Estimates, from a fitted model

For each compound: ML-estimated elastic modulus [GPa]; ML-estimated linear thermal expansion coefficient [10⁻⁶/K]; ML-estimated atomic volume [Å³/atom]
Rh$_2$Mg$_2$Si$_2$C 179 11 14.05
Ta2SnC (P63/mmc) 224 8 15.33
Sc0.49Co0.51B2 406 7.9 8.63
Ti$_{0.38}$Ta$_{0.53}$Nb$_{0.09}$C$_{0.99}$Os$_{0.01}$ 524 7.1 10.77
Ba3Zr2S3.5Se3.5 72 13 27.9
Cu$_{2.7}$Mg$_{0.3}$H$_9$C$_4$N$_7$ 22.1 23 10.85
GdCo$_3$O$_6$ 181 10 10.48
Zr$_2$SnNi (No. 194) 149 10 19.32